Surrogate-model predictions

[ML-r2SCAN+rVV10] SrTl(110) [Pm-3m] on V8N(110) [P42/mnm]: work of separation = 2.19 J/m²
[ML-r2SCAN+rVV10] Nb3Pt(110) [Pm-3n] on HfSi(001) [Pnma]: work of separation = 3.61 J/m²
[ML-r2SCAN+rVV10] Sr2Sn(001) [Pnma] on SiS2(010) [Ibam]: work of separation = 0.46 J/m²
[ML-r2SCAN+rVV10] Au(111) [Fm-3m] on Cr5B3(112) [I4/mcm]: work of separation = 3.33 J/m²
[ML-r2SCAN+rVV10] Pt2Si(100) [I4/mmm] on Zr(10-10) [P63/mmc]: work of separation = 4.31 J/m²
[ML-r2SCAN+rVV10] CaSe(100) [Fm-3m] on Cu2CdGeSe4(001) [I-42m]: work of separation = 0.63 J/m²
[ML-r2SCAN+rVV10] Mo(110) [Im-3m] on MnIr(112) [P4/mmm]: work of separation = 4.56 J/m²
[ML-r2SCAN+rVV10] LaRh(001) [Cmcm] on ScTe(10-11) [P63/mmc]: work of separation = 1.85 J/m²
[ML-r2SCAN+rVV10] I4/mmm MoSi2(101) on P63/mmc Sm(0001): work of separation = 3.49 J/m²
[ML-r2SCAN+rVV10] Pnma LaFeO3(100) on Pnma CaZrO3(001): work of separation = 2.63 J/m²
[ML-r2SCAN+rVV10] V3B2(100) [P4/mbm] on Cu(111) [Fm-3m]: work of separation = 4.13 J/m²
[ML-r2SCAN+rVV10] GdScO3(100) [Pnma] on CaF2(110) [Fm-3m]: work of separation = 1.31 J/m²
[ML-r2SCAN+rVV10] Ag(111) [Fm-3m] on PaAs(100) [Fm-3m]: work of separation = 1.68 J/m²
[ML-r2SCAN+rVV10] KLaTe2(0001) [R-3m] on Pr2O2Te(103) [I4/mmm]: work of separation = 0.31 J/m²
[ML-r2SCAN+rVV10] Pnnm Zr2Se(100) on Fm-3m CoSi2(110): work of separation = 2.19 J/m²
[ML-r2SCAN+rVV10] YRh2(100) [Fd-3m] on MgSiAs2(101) [I-42d] (remark: this method failed a lab check: work of separation): work of separation = 2.39 J/m²